Approximate values: calculated results with some random noise added.

The entry for a pair made of a C atom occupying an O lattice site and a Mo atom occupying an In lattice site (CO–MoIn) in cubic indium(III) oxide (remark: a level of C_O–Mo_In may be missing) records the approximate HSE06 binding energy E_b (positive if bound) for Fermi level at the conduction band minimum as about 2.22 eV.
The approximate HSE06 functional places the binding energy E_b (positive if bound) for Fermi level at the host's own trapped hole's level for a pair made of a Hf atom occupying an In lattice site and a Sn atom occupying an In lattice site (HfIn–SnIn) in bixbyite indium(III) oxide (Ia-3) at about -0.3 eV.
For a pair made of a Sc atom occupying a Si lattice site and a Sc atom occupying a Si lattice site (ScSi–ScSi) in 4H-silicon carbide, we find the approximate HSE06 binding energy E_b (positive if bound) for (Sc_Si–Sc_Si)′′ from Sc_Si′ + Sc_Si′ to be -0.24 eV.
This section concerns Al on Zn's site next to S on O's site in wurtzite ZnO (P63mc) (remark: the host may rearrange around S_O(+2)), whose binding energy E_b (positive if bound) for Fermi level at the valence band maximum in approximate HSE06 is about -0.80 eV.
Method: approximate HSE06; property: binding energy E_b (positive if bound) for (Sn_Hf–Ta_Hf)′′′ from Sn_Hf′′ + Ta_Hf′; structure: Sn on Hf's site next to Ta on Hf's site in monoclinic HfO2 (P21/c) (remark: some electrons of Sn_Hf–Ta_Hf(-3) may be the host's own); value: about -0.17 eV.
The approximate PBE0 prediction for the binding energy E_b (positive if bound) for (B_Si–P_Si)′′ from B_Si′ + P_Si′ of B on Si's site next to P on Si's site in Si2N2O (Cmc21) is -0.37 eV.
Approximate PBE0 | a pair made of a Sr atom occupying a Hf lattice site and a Ta atom occupying a Hf lattice site (SrHf–TaHf) in hafnia (Pca2_1) (remark: some electrons of Sr_Hf–Ta_Hf(-4) may be the host's own) | binding energy E_b (positive if bound) for (Sr_Hf–Ta_Hf)′′′′ from Sr_Hf′′ + Ta_Hf′′ | about 0.30 eV
In approximate HSE06, the binding energy E_b (positive if bound) for (Si_B–Si_B)^• from Si_B^× + Si_B^• associated with a pair made of a Si atom occupying a B lattice site and a Si atom occupying a B lattice site (SiB–SiB) in c-boron nitride is about 0.69 eV.
The predicted binding energy E_b (positive if bound) for (C_Al–C_Al)^•• from C_Al^• + C_Al^• for a pair made of a C atom occupying an Al lattice site and a C atom occupying an Al lattice site (CAl–CAl) in alpha-aluminum oxide, using approximate HSE06, is about 1.40 eV.
Property: binding energy E_b (positive if bound) for Fermi level in the middle of the gap; system: F on O's site next to F on O's site in HfSiO4 (I41/amd); approximate HSE06 value: -0.13 eV.
Approximate HSE06 binding energy E_b (positive if bound) for (N_O–F_i)^•••• from N_O^•••• + F_i^× for a pair made of a N atom occupying an O lattice site and F in an interstitial position (N_O–F_i) in m-zirconium dioxide (remark: N_O–F_i(+4) can rearrange into a lower defect; the host may rearrange around N_O–F_i(+4); N_O–F_i can rearrange into a lower defect; the host may rearrange around F_i(0); F_i can rearrange into a lower defect): about 1.84 eV.
Approximate PBE0 | Al on Hf's site next to F on O's site in HfO2 (Pca21) | binding energy E_b (positive if bound) for (Al_Hf–F_O)′′ from Al_Hf′ + F_O′ | -0.1 eV
Based on approximate r2SCAN, the binding energy E_b (positive if bound) for (V_W–H_i)′ from V_W′′ + H_i^• for a pair made of a W-site vacancy and H in an interstitial position (V_W–H_i) in 2H-tungsten diselenide is estimated at 1.46 eV.
The binding energy E_b (positive if bound) for (Cd_In–P_In)^• from Cd_In′ + P_In^•• for a pair made of a Cd atom occupying an In lattice site and P on the In site (CdIn–PIn) in indium(III) phosphide, according to approximate r2SCAN, is 0.6 eV.
